Machine-learning estimates, not calculations

We ran estimated r2SCAN meta-GGA on Lu migration by the interstitial mechanism in GaSb [F-43m] (zinc-blende, charge +3) and found that its migration barrier is 1.35 eV.
We ran estimated r2SCAN meta-GGA on Ta diffusing interstitially in trigonal La2O3 [P-3m1] (hexagonal, +5 charge state) and found that its migration barrier is 1.94 eV.
We ran ML-estimated HSE06 hybrid DFT on Ni migration by the interstitial mechanism in ZnO [P63mc] (wurtzite, charge +1) and found that its migration barrier is 0.41 eV.
When Cr diffusing interstitially in rhombohedral LaAlO3 [R-3c] (rhombohedral, +6 charge state) is calculated with estimated HSE06 hybrid DFT, the migration barrier is 2.7 eV.
When Cu diffusing interstitially in monoclinic HfZrO4 [Pc] (ordered ferroelectric, +1 charge state) is calculated with surrogate r2SCAN meta-GGA, the migration barrier is 1.05 eV.
When Se diffusing interstitially in monoclinic ZrO2 [P2_1/c] (monoclinic, +2 charge state) is calculated with ML-estimated r2SCAN meta-GGA, the migration barrier is 2.56 eV.
When Bi diffusing interstitially in cubic SiC [F-43m] (3C, +3 charge state) is calculated with ML-estimated r2SCAN meta-GGA, the migration barrier is 3.17 eV.
We ran ML-predicted r2SCAN meta-GGA on Be migration by the interstitial mechanism in GeO2 [P42/mnm] (rutile, charge +2) and found that its migration barrier is 0.73 eV.
We ran surrogate r2SCAN meta-GGA on Y-vacancy-assisted migration of Y-site La in rhombohedral YOF [R-3m] (rhombohedral, -3 charge state) and found that its migration barrier is 3.16 eV.
When Ta-vacancy-assisted migration of Ta-site Cr in cubic TaC [Fm-3m] (rock-salt) is calculated with ML-estimated r2SCAN meta-GGA, the migration barrier is 4.75 eV.
When Zn diffusing interstitially in monoclinic Ga2O3 [C2/m] (β-phase, neutral) is calculated with estimated r2SCAN meta-GGA, the migration barrier is 0.42 eV.
When Zn-vacancy-assisted migration of Zn-site Cu in cubic ZnS [F-43m] (zinc-blende, -2 charge state) is calculated with estimated r2SCAN meta-GGA, the migration barrier is 1.27 eV.
We ran surrogate r2SCAN meta-GGA on vanadium diffusing interstitially in hexagonal WSe2 [P6_3/mmc] (bulk 2H, +2 charge state) and found that its migration barrier is 1.41 eV.
When Mo migration by the interstitial mechanism in Sc2O3 [Ia-3] (bixbyite, charge 0) is calculated with estimated HSE06 hybrid DFT, the migration barrier is 2.12 eV.
When Br diffusing interstitially in CdTe (+1 charge state) is calculated with surrogate HSE06 hybrid DFT, the migration barrier is 0.68 eV.
When vanadium migration by the vacancy mechanism in C [Fd-3m] (diamond-cubic, on C's site, paired with a vacancy of C, charge 0) is calculated with ML-predicted r2SCAN meta-GGA, the migration barrier is 7.56 eV.
When I migration by the vacancy mechanism in LiTaO3 [R3c] (rhombohedral, on O's site, paired with a vacancy of O, charge +3) is calculated with ML-predicted r2SCAN meta-GGA, the migration barrier is 2.34 eV.
When Ru migration by the interstitial mechanism in HfO2 [Pca21] (polar orthorhombic, charge 0) is calculated with estimated r2SCAN meta-GGA, the migration barrier is 1.95 eV.
When Ni diffusing interstitially in cubic CaF2 [Fm-3m] (fluorite-type, +1 charge state) is calculated with surrogate r2SCAN meta-GGA, the migration barrier is 1.65 eV.
When O-vacancy-assisted migration of O-site As in trigonal SiO2 [P3_221] (α-quartz, +1 charge state) is calculated with ML-HSE06 hybrid DFT, the migration barrier is 4.04 eV.
We ran surrogate r2SCAN meta-GGA on Ti-vacancy-assisted migration of Ti-site Ta in cubic TiC [Fm-3m] (rock-salt) and found that its migration barrier is 5.67 eV.
When Ni-vacancy-assisted migration of Ni-site P in Ni is calculated with estimated r2SCAN meta-GGA, the migration barrier is 1.18 eV.
When Si migration by the interstitial mechanism in ZnSe [F-43m] (zinc-blende, charge +1) is calculated with ML-estimated r2SCAN meta-GGA, the migration barrier is 0.74 eV.
We ran surrogate r2SCAN meta-GGA on Cr migration by the interstitial mechanism in SnO2 [P42/mnm] (rutile, charge +2) and found that its migration barrier is 1.07 eV.
We ran surrogate HSE06 hybrid DFT on Ge-vacancy-assisted migration of Ge-site Ga in Ge (+1 charge state) and found that its migration barrier is 1.19 eV.
We ran surrogate HSE06 hybrid DFT on Fe diffusing interstitially in MgO (+3 charge state) and found that its migration barrier is 0.88 eV.
We ran estimated r2SCAN meta-GGA on Zr diffusing interstitially in GaAs (+4 charge state) and found that its migration barrier is 1.87 eV.
When Nb migration by the interstitial mechanism in Si3N4 [P63/m] (β-phase, charge +1) is calculated with surrogate HSE06 hybrid DFT, the migration barrier is 0.86 eV.
When P-vacancy-assisted migration of P-site Te in GaP (+2 charge state) is calculated with ML-estimated r2SCAN meta-GGA, the migration barrier is 3.16 eV.
When La diffusing interstitially in tetragonal ZrSiO4 [I4_1/amd] (zircon-type, +3 charge state) is calculated with surrogate r2SCAN meta-GGA, the migration barrier is 1.32 eV.
When Hf diffusing interstitially in cubic BAs [F-43m] (zinc-blende, neutral) is calculated with estimated r2SCAN meta-GGA, the migration barrier is 2.56 eV.
When Co diffusing interstitially in tetragonal TiO2 [P4_2/mnm] (rutile, neutral) is calculated with surrogate r2SCAN meta-GGA, the migration barrier is 0.53 eV.